Estimated by a model fitted to DFT

Formula & Symmetry & Case & Method & Remark & Result \\
\hline
HfZrO4 & Pc & silicon in place of one oxygen atom paired with a hydrogen atom at an interstitial site, an ordered alloy & ML-HSE06 & shallow levels aren't counted & transition level below conduction band (-1/-3) 1.07 eV \\
alpha-SnO & P4/nmm & K_Sn substitution paired with Si substituting for O & surrogate HSE06 & - & binding energy (positive if they attract) (K_Sn(-1) + Si_O(+4) + h⁺ → K_Sn–Si_O(+4)) 2.2 eV \\
alpha-quartz SiO2 & P3221 & As occupying one Si site as a nearest neighbour of an interstitial Cu atom & ML-estimated HSE06 & - & binding energy (positive if they attract) (As_Si(+1) + Cu_i(+1) → As_Si–Cu_i(+2)) -1.22 eV \\
wurtzite AlN & P63mc & V_Al vacancy beside a Sn_Al substitution & surrogate HSE06 & shallow levels aren't counted & +1/0 charge-state transition energy above the VBM 1.35 eV \\
3C-SiC & - & silicon-vacancy-assisted migration of silicon-site vanadium, singly negative & ML-estimated DFT (r2SCAN) & - & migration barrier 4.34 eV \\
α-Al2O3 & - & interstitially diffusing Ga, q = -1 & estimated HSE06 & - & migration enthalpy 1.67 eV \\
hafnon, HfSiO4 & - & complex of a vacancy on the Si site and a K_i interstitial & ML-predicted HSE06 & - & binding energy (positive if they attract) (Fermi level at the conduction band's bottom) 1.68 eV \\
zinc-blende GaAs & - & nearest-neighbor pair of a lanthanum atom occupying a gallium site and a gallium atom occupying an arsenic site & ML-predicted HSE06 & - & stabilization energy of the pair in Ga_As(+1) + La_Ga(0) → Ga_As–La_Ga(+1) 0.48 eV \\